Estimated by a model fitted to DFT

estimated r2SCAN+rVV10 gives P6/mmm AlB2(0001) on P63/mmc Mg(0001) a work of separation of 2.44 J/m².
estimated r2SCAN+rVV10 gives orthorhombic HfSi(210) on a L12 Ni₃Si(100) substrate a work of separation of 4.4 J/m².
estimated r2SCAN+rVV10 gives Pm-3m Ti3InN(111) on Fm-3m KI(100) (remark: this method failed a lab check: work of separation) a work of separation of 0.47 J/m².
estimated r2SCAN+rVV10 gives I4/mmm TiGa3(112) on Cmcm CaAg(010) a work of separation of 1.57 J/m².
estimated r2SCAN+rVV10 gives orthorhombic Cr₃C₂(001) on a rhombohedral B₁₃C₂(01-12) substrate a work of separation of 5.52 J/m².
estimated r2SCAN+rVV10 predicts that cubic LaRu₂(100) on a cubic MgS(100) substrate (remark: this method failed a lab check: work of separation) has a work of separation of 1.47 J/m².
estimated r2SCAN+rVV10 gives orthorhombic Nb₂B₃(010) on an orthorhombic CuSe₂(001) substrate a work of separation of 3.34 J/m².
estimated r2SCAN+rVV10 predicts that rhombohedral RbErO₂(0001) on a rhombohedral InF₃(01-12) substrate has a work of separation of 0.57 J/m².